Predictions of a model fitted to DFT for materials that may not exist (not simulated directly)

## Zr2Cr4Al3C3 (C2/c)
ML-r2SCAN results
universal anisotropy index: 0.032

## ZnPF$_{7}$ (Imma, #74)
ML-r2SCAN results
universal anisotropy index: 3.6

## TaN$_{2}$B$_{6}$ (P6/mmm, #191)
ML-r2SCAN results
universal anisotropy index: 0.98

## Bi$_{2}$MgPdO$_{6}$ (P2$_{1}$/c, #14)
ML-r2SCAN results
universal anisotropy index: 0.31

## Y$_{8}$Ni$_{15}$Ge$_{16}$Pt$_{5}$ (Pnma, #62)
ML-r2SCAN results
universal anisotropy index: 0.116

## WRh$_{4}$Ir$_{2}$Fe$_{2}$ (C2/m, #12)
ML-r2SCAN results
universal anisotropy index: 0.41

## VScAl$_{2}$ (P4/mmm, #123)
ML-r2SCAN results
universal anisotropy index: 2.32

## Mg2(TeO3)F2 (Pnma)
ML-r²SCAN+U results
universal anisotropy index: 0.29

## Sn$_{10}$H$_{11}$Ge$_{3}$O (Cc, #9)
ML-r²SCAN+rVV10 results
universal anisotropy index: 1.00

## BaCa$_{2}$LaPd (P4/mmm, #123)
ML-r2SCAN results
universal anisotropy index: 0.267

## Y3Pd2Zn3 (P-62m)
ML-r2SCAN results
universal anisotropy index: 0.35

## Ca4CoPd (P4/mcc)
ML-r2SCAN results
universal anisotropy index: 0.56

## Cs$_{6}$VF$_{12}$ (R$\bar{3}$, #148)
ML-r2SCAN results
universal anisotropy index: 0.66

## MoNiGa (P3m1, #156)
ML-r2SCAN results
universal anisotropy index: 0.82

## scandium selenite (Sc$_{2}$(SeO$_{3}$)$_{3}$) (P6$_{3}$/m, #176)
ML-r2SCAN results
universal anisotropy index: 4.0

## CaPtAs (Pmc2$_{1}$, #26)
ML-r2SCAN results
universal anisotropy index: 0.35

## Li7Ge2 (Cmmm)
ML-r2SCAN results
universal anisotropy index: 1.23

## AgTaSb$_{2}$O$_{6}$(Sb$_{2}$O$_{7}$) (P2$_{1}$2$_{1}$2$_{1}$, #19)
ML-r2SCAN results
universal anisotropy index: 0.44

## Hf$_{5}$CoGa$_{2}$ (Pbam, #55)
ML-r2SCAN results
universal anisotropy index: 0.51

## Pt$_{7}$Al$_{3}$ (C2/m, #12)
ML-r2SCAN results
universal anisotropy index: 0.32

## Ba7Hf (Fm-3m)
ML-r2SCAN results
universal anisotropy index: 1.96

## Ti$_{4}$Nb$_{3}$Sb (P4/mmm, #123)
ML-r2SCAN results
universal anisotropy index: 0.53

## Ba2InO3F (P4/nmm)
ML-r2SCAN results
universal anisotropy index: 0.38

## BaCa$_{7}$Ga$_{40}$Cu$_{2}$Ni$_{14}$ (Immm, #71)
ML-r2SCAN results
universal anisotropy index: 0.225